Neural-network predictions for real and hypothetical materials.

With ML-r2SCAN+rVV10, we obtain for a TbPO4(100) (I41/amd)/KHoS2(0001) (R-3m) stack (remark: this method failed a lab check) a separation work of 0.21 J/m2.
With ML-r2SCAN+U, we obtain for Co6OF11 (210) (P1, no. 1) (from the bulk band edges) a VBM depth below vacuum of 6.71 eV.
Calculations on the In0.25Al0.6875Ga0.0625As0.4375P0.5625/In0.0625Al0.1875Ga0.75As interface on a (001) Si substrate with ML-HSE06 + SOC (remark: this method failed a lab check) yield a barrier height for holes going from the first layer to the second layer of -0.55 eV.
Calculations on Y3Au2Zn9 (Immm, no. 71) with ML-PBEsol + SOC yield an intrinsic resistivity at 300 K of 37.6 μΩ-cm.
With ML-r2SCAN meta-GGA, we obtain for a-SiO2/(Ac,Nb)Ox/a-HfO2 (Ac:Nb = 50:50 in the interlayer) (remark: a learned potential made the glass; this method failed a lab check; the HfO2 is largely crystalline) a ΔVth of -0.388 V.
Calculations on a MoTe2(0001) (P63/mmc)/AgGaSe2(101) (I-42d) stack with ML-r2SCAN+rVV10 (remark: this method failed a lab check) yield a separation work of 0.25 J/m2.
Calculations on a ZrPd3/GaN(000-1) Schottky junction with ML-r2SCAN meta-GGA yield an energy per unit interface area of 1.55 J/m2.
Calculations on La2Co2Te (0001) (P63/mmc, no. 194) with ML-RPBE yield an adsorption energy of atomic oxygen at the GGA-RPBE level of -2.10 eV.
Calculations on a Rh3Se8/InGaAs2(001) Schottky junction with ML-r2SCAN with HSE06 band edges (remark: this method failed a lab check) yield an electron injection barrier of -0.02 eV.
With an ML model of a dielectric-dependent hybrid + SOC, we obtain for β-Al1.5In0.5O3/β-Al0.75Ga1.25O3 on β-Al1.5Ga0.5O3(−201) (remark: this method failed a lab check) a barrier height for electrons going from the first layer to the second layer of -0.25 eV.
Calculations on disodium tungstate (101) (Pnma, no. 62) with ML-r2SCAN meta-GGA yield a surface energy σ of 0.40 J/m2.
Calculations on monolayer Bi2Te3 on ZrTe2 with ML-r2SCAN+rVV10 with HSE06 band edges (remark: this method failed a lab check) yield an electron injection barrier of -0.07 eV.
Calculations on C14H18Cl3NO2S (P21, no. 4) with ML-r2SCAN+rVV10 yield a conduction-band effective mass of 7.8 m0.
Calculations on In3Zr6N4 (P63/mmc, no. 194) with ML-DFT (PBEsol) yield an enthalpy of formation of -1.34 eV/atom.
With ML-r2SCAN meta-GGA, we obtain for a largely disordered OsLu gate electrode on HfO2, interfacial oxygen 2 nm⁻² (remark: a learned potential made the glass; this method failed a lab check) an effective work function of the metal on the dielectric of 3.55 eV.
Calculations on Sn10TiTcTe4S8 (P2/m, no. 10) with ML-r2SCAN+rVV10 yield a predicted band gap of 0.00 eV.
With ML-r2SCAN with HSE06 band edges, we obtain for an At atom occupying an O lattice site in MgPt3O6 (Cmmm, no. 65) (remark: further charges may be stable) an ε(1+/0) − Ev of 0.87 eV.
With ML-r2SCAN+rVV10, we obtain for BiUSe4 (C2/m) a predicted band gap of 0.88 eV.
Calculations on PtZn2Ti (P63/mmc, no. 194) with ML-r2SCAN meta-GGA yield a predicted band gap of 0.00 eV.
Calculations on TiMgAl (100) (Amm2, no. 38) with ML-r2SCAN meta-GGA yield a r2SCAN Ead(OH) of -1.88 eV.
Calculations on La4CdS5O2 (Fm-3m) with ML-HSE06 hybrid DFT yield a predicted band gap of 2.56 eV.
Calculations on a Zr atom occupying a Sc lattice site in copper scandium oxide (P63/mmc, no. 194) with ML-r2SCAN with HSE06 band edges (remark: further charges may be stable) yield an ε(0/1−) − Ev of 2.97 eV.
Calculations on a dilute Ga dopant in iridium (Fm-3m, no. 225) with ML-r2SCAN meta-GGA yield an impurity solution energy relative to its pure element of -0.46 eV.
Calculations on Ga2SeS2 (P63/mcm, no. 193) with ML-r2SCAN meta-GGA yield an electronic contribution to the dielectric constant from r2SCAN of 5.50.